Sc5O4 (space group I4/m), (321) surface | ML-r2SCAN | work function: 2.82 eV
ZnO/In0.125Al0.875N on GaN(10−10) | ML-HSE06 + spin-orbit coupling (remark: this method failed a lab check) | barrier height for electrons going from ZnO to In0.125Al0.875N: 0.91 eV
PbMgZnCl6 (space group No. 163) | ML-HSE06 | estimated electronic band gap: 4.92 eV
Na3HfBi2 (space group No. 69) | ML-r²SCAN+rVV10 | ΔE_f: -0.30 eV per atom
CuInGaO4 (space group No. 160), (11-20) facet | ML-r2SCAN | surface energy γ: 1.10 J m⁻²
CdSi3O7 (space group No. 148), (11-20) facet, from the bulk band edges | ML-r²SCAN+U | ionization potential: 8.15 eV
ZnBeTe2 (space group No. 115) | ML-DD-r²SCANH with spin-orbit coupling | estimated electronic band gap: 2.59 eV
CaSn0.5Ge0.5O3/NaSbO3 heterostructure (substrate: LaGaO3(001)) | an ML model of a dielectric-dependent hybrid + spin-orbit coupling (remark: this method failed a lab check) | barrier height for electrons going from CaSn0.5Ge0.5O3 to NaSbO3: -1.61 eV
TaRuSb (space group No. 216), H in an interstitial position (H_i) | ML-HSE06 (remark: further charges may be stable) | charge-state transition level (+1/0) referenced to the VBM: 1.26 eV
Ti2RuB2 (space group P4/mbm) | ML-r2SCAN | unscreened plasma frequency: 3.05 eV
Be2SiS2Cl4 (space group Fdd2), (001) surface | ML-r2SCAN | surface energy γ: 0.08 J m⁻²
glassy Si15Zr10.5La9.4O65.1 | ML-r²SCAN with HSE06's shift (remark: a learned potential made the glass; this method failed a lab check) | estimated optical band gap (Tauc): 5.72 eV
Ca5AlGa2PtAu4 (space group I-4m2) | ML-r2SCAN | estimated electronic band gap: 0.00 eV
GeSbAs2SN (space group Pmn21) | ML-r²SCAN+rVV10 | modulus of elasticity in shear: 19.3 GPa
ZnGa2SnN4 (space group Pmn21) | ML-r²SCAN+rVV10 | m_e*: 0.145 m₀
amorphous Y0.8Al0.2O1.5/Ge gate stack | ML-r²SCAN with hybrid band edges (remark: a learned potential made the glass; this method failed a lab check) | CBO (Y0.8Al0.2O1.5 relative to Ge): 2.67 eV